At the ML-DD-RSH-CAM level, I_i in orthorhombic Li6NI3 in Ibca (remark: further charges may be stable) shows a trap level Et − Ev (+1/0) of 1.97 eV.
At the ML-r2SCAN with HSE06 band edges level, interstitial H in HfV2O7 in Pa-3 (remark: further charges may be stable) shows a trap level Et − Ev (+1/0) of 3.22 eV.
At the ML-DD-RSH-CAM level, Sn vacancy in Nb2Ru3Sn2 in R3m (remark: further charges may be stable) shows a trap level Et − Ev (+1/0) of 0.30 eV.
According to ML-DD-RSH-CAM, Vac_Sb in trigonal radium magnesium antimonide RaMg2Sb2 in P-3m1 (remark: further charges may be stable) has a trap level Et − Ev (+1/0) of 1.44 eV.
According to ML-r2SCAN with HSE06 band edges, N on Tl's site in Tl2CdZnF6 in P4/mmm (remark: further charges may be stable) has a trap level Et − Ev (+1/0) of 1.33 eV.
At the ML-DD-RSH-CAM level, Sr_Ca in orthorhombic calcium magnesium arsenide Ca2MgAs2 in Cmc21 (remark: further charges may be stable) shows a trap level Et − Ev (+1/0) of 0.01 eV.
According to ML-r2SCAN with HSE06 band edges, P on O's site in CaCeO2Te in I4mm (remark: further charges may be stable) has a trap level Et − Ev (+1/0) of 0.46 eV.
According to ML-HSE06 hybrid DFT, Vac_Mg in trigonal magnesium cadmium selenide MgCd4Se5 in P3m1 (remark: further charges may be stable) has a trap level Et − Ev (+1/0) of 0.26 eV.
According to ML-DD-RSH-CAM, Si_Al in rhombohedral gallium aluminum fluoride GaAlF6 in R-3 (remark: further charges may be stable) has a trap level Et − Ev (+1/0) of 8.97 eV.
According to ML-HSE06 hybrid DFT, Cl on O's site in Ca4Nb2O9 in P21/c (remark: further charges may be stable) has a trap level Et − Ev (+1/0) of 4.34 eV.
According to ML-HSE06 hybrid DFT, interstitial O in Ca2BiO2(VO4) in P4 (remark: further charges may be stable) has a trap level Et − Ev (+1/0) of 0.66 eV.
At the ML-r2SCAN+rVV10 with HSE06 band edges level, Al_i in tetragonal aluminum indium telluride AlInTe2 in I-42d (remark: further charges may be stable) shows a trap level Et − Ev (+1/0) of 1.28 eV.
According to ML-r2SCAN+rVV10 with HSE06 band edges, Se_Zn in monoclinic ZnMgSr2SiSe6 in Cm (remark: further charges may be stable) has a trap level Et − Ev (+1/0) of 0.61 eV.
At the ML-HSE06 hybrid DFT level, Co_V in tetragonal vanadium cobalt arsenide V4Co5As5 in I-4 (remark: further charges may be stable) shows a trap level Et − Ev (+1/0) of 0.37 eV.
According to ML-DD-RSH-CAM, P on Si's site in Si in Fd-3m (remark: further charges may be stable) has a trap level Et − Ev (+1/0) of 1.13 eV.
At the ML-DD-RSH-CAM level, Te_Sb in monoclinic Ga2SbRhF12 in P21 (remark: further charges may be stable) shows a trap level Et − Ev (+1/0) of 4.09 eV.
At the ML-HSE06 hybrid DFT level, N vacancy in Sc5AlN6 in C2/m (remark: further charges may be stable) shows a trap level Et − Ev (+1/0) of 1.38 eV.
At the ML-HSE06 hybrid DFT level, Se on Be's site in Be4SeS3 in P-43m (remark: further charges may be stable) shows a trap level Et − Ev (+1/0) of 1.12 eV.
At the ML-r2SCAN with HSE06 band edges level, Sn_Cu in stannite-type CZTS (remark: further charges may be stable) shows a trap level Et − Ev (+1/0) of 1.12 eV.
According to ML-HSE06 hybrid DFT, O vacancy in ZnBe7O8 in P-4m2 (remark: further charges may be stable) has a trap level Et − Ev (+1/0) of 2.87 eV.
At the ML-r2SCAN with HSE06 band edges level, Rh_Mo in hexagonal beryllium molybdenum nitride BeMoN2 in P63/mmc (remark: further charges may be stable) shows a trap level Et − Ev (+1/0) of 0.12 eV.
At the ML-HSE06 hybrid DFT level, W_Pa in trigonal PaBaSbO6 in P-31c (remark: further charges may be stable) shows a trap level Et − Ev (+1/0) of 3.37 eV.
At the ML-DD-RSH-CAM level, interstitial Nb in Sc2Nb2MoCl2O10 in C2/c (remark: further charges may be stable) shows a trap level Et − Ev (+1/0) of 4.14 eV.
According to ML-HSE06 hybrid DFT, Vac_Ge in tetragonal Be2GeSiAs4 in I-4 (remark: further charges may be stable) has a trap level Et − Ev (+1/0) of 0.38 eV.